{"formula": "SrGe2O5", "sg": "P-1", "xc": "ML-r2SCAN meta-GGA", "max. polar LO freq. [1/cm]": 867}
{"formula": "K2PdF6 (potassium hexafluoropalladate(IV))", "sg": "Fm-3m", "xc": "ML-r2SCAN meta-GGA", "max. polar LO freq. [1/cm]": 631}
{"formula": "TaAgRb2S4", "sg": "Fddd", "xc": "ML-r2SCAN+rVV10 and r2SCAN", "max. polar LO freq. [1/cm]": 430}
{"formula": "BiInNi2Hf2", "sg": "I-42d", "xc": "ML-r2SCAN and r2SCAN+rVV10", "max. polar LO freq. [1/cm]": 242}
{"formula": "BaSrCu2S3", "sg": "C2/m", "xc": "ML-r2SCAN and HSE06", "max. polar LO freq. [1/cm]": 315}
{"formula": "Al4Sc4Y2O15", "sg": "P2/c", "xc": "ML-r2SCAN meta-GGA", "max. polar LO freq. [1/cm]": 890}
{"formula": "CuLuSrSe3", "sg": "Cmcm", "xc": "ML-r2SCAN meta-GGA", "max. polar LO freq. [1/cm]": 216}
{"formula": "Fe2CdO6Se", "sg": "P-1", "xc": "ML-r2SCAN meta-GGA", "max. polar LO freq. [1/cm]": 856}